Estimates from a network trained on simulations for real and hypothetical materials (not simulated directly)

When AuK₂O₆Pu in I4/mmm, No. 139 is calculated with ML-r²SCAN, the formation energy is -1.76 eV per atom.

When Ta8TeW4Au2S in I4mm is calculated with ML-r²SCAN, the formation energy is -0.23 eV per atom.

When F₈Hf₂I₄RbTl₃ in P-1, No. 2 is calculated with ML-r2SCAN+rVV10, the formation energy is -2.66 eV per atom.

We ran ML-r2SCAN+rVV10 on Pb4Po3I2 in C2/m and found that its formation energy is -0.45 eV per atom.

When HfO₈Ti₃ in P-31m, No. 162 is calculated with ML-r²SCAN, the formation energy is -3.38 eV per atom.

We ran ML-r2SCAN+U on Ca₃Mn₈NaO₁₆ in Pm, No. 6 and found that its formation energy is -2.33 eV per atom.

We ran ML-r²SCAN on Cu₈GeInY₂ in P-4m2, No. 115 and found that its formation energy is -0.26 eV per atom.

When Au₂CuZr₆ in Fmmm, No. 69 is calculated with ML-r²SCAN, the formation energy is -0.32 eV per atom.